{"formula": "CaGa2S4 (001)", "sg": "P21/c", "case": "from the bulk band edges", "xc": "ML-r2SCAN", "ionization energy [eV]": 6.23}
{"formula": "BaTeO3 (102)", "sg": "P21", "case": "from the bulk band edges", "xc": "ML-r2SCAN", "ionization energy [eV]": 5.61}
{"formula": "SrTh2Te5", "sg": "P21/c", "case": "(10-4) surface, from the bulk band edges", "xc": "ML-r2SCAN", "ionization energy [eV]": 4.91}
{"formula": "BaNi2(AsO4)2", "sg": "R-3", "case": "(0001) surface, from the bulk band edges", "xc": "ML-r2SCAN+U", "ionization energy [eV]": 5.25}
{"formula": "RhGeSe (10-1)", "sg": "P21", "case": "from the bulk band edges", "xc": "ML-r2SCAN", "ionization energy [eV]": 5.21}
{"formula": "BaZnSiS4 (010)", "sg": "Ama2", "case": "from the bulk band edges", "xc": "ML-HSE06", "ionization energy [eV]": 5.60}
{"formula": "ZnP2 (20-1)", "sg": "C2/c", "case": "from the bulk band edges", "xc": "ML-r2SCAN", "ionization energy [eV]": 4.83}
{"formula": "RbPr2IrO6 (10-1)", "sg": "P21/c", "case": "from the bulk band edges", "xc": "ML-r2SCAN", "remark": "4f levels left out", "ionization energy [eV]": 3.49}
{"formula": "Zr12Sn3MoO32 (100)", "sg": "I-43m", "case": "from the bulk band edges", "xc": "ML-HSE06", "ionization energy [eV]": 6.50}
{"formula": "Cs2TiO(P2O7)", "sg": "Pnma", "case": "(001) face, from the bulk band edges", "xc": "ML-r2SCAN", "ionization energy [eV]": 6.26}
{"formula": "Ca2SiO4 (103)", "sg": "I4/mmm", "case": "from the bulk band edges", "xc": "ML-r2SCAN", "ionization energy [eV]": 5.93}
{"formula": "Zn2InPS2", "sg": "Pca21", "case": "(100) surface, from the bulk band edges", "xc": "ML-r2SCAN+rVV10", "ionization energy [eV]": 5.89}
{"formula": "K2Ce2Ag2Te3S3 (11-20)", "sg": "R-3m", "case": "from the bulk band edges", "xc": "ML-HSE06", "ionization energy [eV]": 4.75}
{"formula": "Mg5P2Te2 (001)", "sg": "P-4m2", "case": "from the bulk band edges", "xc": "ML-HSE06", "ionization energy [eV]": 5.70}
{"formula": "DySeF (10-10)", "sg": "P63/mmc", "case": "from the bulk band edges", "xc": "ML-HSE06", "remark": "4f levels left out", "ionization energy [eV]": 6.33}
{"formula": "InAlNbF6", "sg": "P312", "case": "(11-20) surface, from the bulk band edges", "xc": "ML-r2SCAN+U", "ionization energy [eV]": 4.89}
{"formula": "Ni3(AsO4)2 (100)", "sg": "P21/c", "case": "from the bulk band edges", "xc": "ML-r2SCAN+U", "ionization energy [eV]": 8.33}
{"formula": "Ca8Ti2Ge4Bi2O21 (012)", "sg": "Pmm2", "case": "from the bulk band edges", "xc": "ML-HSE06", "ionization energy [eV]": 4.43}
{"formula": "Al3GaSn4O14 (10-10)", "sg": "P63mc", "case": "from the bulk band edges", "xc": "ML-HSE06", "ionization energy [eV]": 8.33}
{"formula": "In2GeS4 (001)", "sg": "Pnma", "case": "from the bulk band edges", "xc": "ML-r2SCAN", "ionization energy [eV]": 5.83}
{"formula": "YAg(SiO3)2 (001)", "sg": "C2/c", "case": "from the bulk band edges", "xc": "ML-HSE06", "ionization energy [eV]": 7.09}
{"formula": "La2CaGeO6 (11-20)", "sg": "R-3", "case": "from the bulk band edges", "xc": "ML-r2SCAN", "ionization energy [eV]": 6.10}
{"formula": "YAgTeSe (10-14)", "sg": "R-3m", "case": "from the bulk band edges", "xc": "ML-HSE06", "ionization energy [eV]": 5.42}
{"formula": "C14H10CdN6Zn (011)", "sg": "Cccm", "case": "from the bulk band edges", "xc": "ML-r2SCAN", "ionization energy [eV]": 6.87}
{"formula": "Ga2SnS (001)", "sg": "I-42d", "case": "from the bulk band edges", "xc": "ML-HSE06", "ionization energy [eV]": 4.92}
{"formula": "MgTe6O13", "sg": "R-3", "case": "(01-12) surface, from the bulk band edges", "xc": "ML-HSE06", "ionization energy [eV]": 6.81}
{"formula": "Sr2SnCl4·H2O (011)", "sg": "Pnma", "case": "from the bulk band edges", "xc": "ML-r2SCAN", "ionization energy [eV]": 6.24}
{"formula": "BaCo(CO3)2", "sg": "Pnma", "case": "(100) surface, from the bulk band edges", "xc": "ML-r2SCAN+U", "ionization energy [eV]": 5.96}
{"formula": "KTlSiSeS2 (001)", "sg": "C2/m", "case": "from the bulk band edges", "xc": "ML-HSE06", "ionization energy [eV]": 5.26}
{"formula": "Rb2ZnSiS4 (010)", "sg": "Pmn21", "case": "from the bulk band edges", "xc": "ML-r2SCAN", "ionization energy [eV]": 4.13}
{"formula": "ZnIn4As4Te (100)", "sg": "I-4", "case": "from the bulk band edges", "xc": "ML-r2SCAN", "ionization energy [eV]": 5.01}
{"formula": "Sb3AsS6 (10-1)", "sg": "P21/m", "case": "from the bulk band edges", "xc": "ML-r2SCAN+rVV10", "ionization energy [eV]": 5.30}